Surrogate-model predictions for materials that may not exist (not simulated directly)

Task: estimate the ML-r²SCAN+rVV10 result for 1L Bi₂Te₃/Mg (101̄0).
Answer: work per unit area to rigidly separate the interface 0.75 J/m²

Q: What does ML-r²SCAN+rVV10 give for 1L Sb₂Te₃/Td-MoTe₂?
A: The work per unit area to rigidly separate the interface is 0.27 J/m².